Learned estimates of DFT results (not simulated directly)

formula	symmetry	method	density-of-states mass of conduction electrons [m0]
K7Na2LaNb2O11	P21	ML-r2SCAN+rVV10	0.73
Ag2 Br2 Cl4 Nb1	C2/m	ML-r2SCAN+rVV10	3.4
Cr1 Lu2 O8 W1	P2₁/m	ML-r2SCAN+U	4.5
Ba2 Hg1 O3	R-3m	ML-r2SCAN meta-GGA	1.97
Gd8Te8I4Br3Cl	P-1	ML-r2SCAN+rVV10	3.2
Ca2 O2 Sn1 Te2	C2/m	ML-r2SCAN meta-GGA	1.21
Bi2 Cl3 I6 Rb3	P-3m1	ML-r2SCAN+rVV10	0.56
Cu2CoSr3(PO4)6	R3	ML-r2SCAN+U	8.1
lutetium cobaltite (LuCoO₃)	Pnma	ML-r2SCAN+U	3.8
Mg5 P2 Te2	P-3m1	ML-r2SCAN+rVV10	0.76
Mn1 Se1 Si1	P2₁	ML-r2SCAN meta-GGA	2.7
Cr18 H20 N2 O4 S2	P-1	ML-r2SCAN+rVV10	4.9